{"formula": "Ta3C2S2", "sg": "P3m1", "xc": "ML-r2SCAN", "shear modulus of elasticity [GPa]": 49}
{"formula": "SrZrxHf1−xO3 (x = 0.25)/SrHfO3 heterojunction, coherently strained to (001)-oriented SrHfO3", "xc": "an ML model of a dielectric-dependent hybrid with spin–orbit coupling", "remark": "this method failed a lab check", "conduction band offset ΔE_c (positive if lower in SrZr0.25Hf0.75O3) [eV]": 0.2}
{"formula": "C14H12Br2O2", "sg": "P-1", "xc": "ML-r²SCAN+rVV10", "hole effective mass m_p* [m0]": 5}
{"formula": "amorphous HfO2 covered by Ir3V", "xc": "ML-r2SCAN", "remark": "a learned potential made the glass", "unrelaxed W_sep [J/m2]": 2.4}
{"formula": "V4Ge3", "sg": "C2/m", "xc": "ML-PBEsol", "shear modulus of elasticity [GPa]": 96}
{"formula": "a-SiO2/a-HfO2 (oxide layer: 75% Pm + 25% Sm)", "xc": "ML-r2SCAN", "remark": "a learned potential made the glass; this method failed a lab check; the HfO2 is largely crystalline", "threshold-voltage change (ΔV_TH) [V]": -0.54}
{"formula": "non-crystalline Mg25Si12.7Ta4.7O49N8.7", "xc": "an ML model of a learned potential", "dens. [g/cm³]": 3.7}
{"formula": "CuNi2Co (211)", "sg": "Fm-3m", "xc": "ML-r2SCAN", "surface energy γ [J/m2]": 2.3}
{"formula": "Ta2O5", "sg": "C2/c", "case": "Zr on Ta's site", "xc": "ML-r²SCAN with HSE06 band edges", "remark": "further charges may be stable", "(0/−1) thermodynamic transition level above the valence band edge [eV]": 0.8}
{"formula": "non-crystalline Zn-Si-W-O (cation ratio Zn:Si:W = 44:42:14)", "xc": "ML-r²SCAN with HSE06's shift", "remark": "a learned potential made the glass; this method failed a lab check", "estimated Tauc band gap [eV]": 4.5}
{"formula": "trigonal HfS2 (0001) with a tetragonal TaP (101) overlayer", "xc": "ML-r²SCAN+rVV10", "remark": "this method failed a lab check", "work of separation [J/m2]": 0.8}
{"formula": "amorphous Al2O3 covered by Lu3Zr, with 4.5 O/nm² at the interface", "xc": "ML-r2SCAN", "remark": "a learned potential made the glass; this method failed a lab check", "effective work function [eV]": 3.3}